# Approximate values from a learned model for possibly hypothetical materials (not first-principles results)

Compound	Symmetry	Theory	Result
monoclinic RbLiHPO$_3$	C2	ML-r²SCAN+rVV10	predicted E$_g$ 6.0 eV
amorphous (Y$_2$O$_3$)$_{0.504}$(SiO$_2$)$_{0.391}$(TiO$_2$)$_{0.105}$	-	an ML model of a learned potential	mass density (ρ) 4.4 g cm⁻³
tetragonal Ta$_7$Fe$_{17}$Ga$_8$	I4mm	ML-r2SCAN	predicted E$_g$ 0.0 eV
Ga5Al(BO3)6	P-3	ML-r2SCAN	m$_e$* 0.5 m0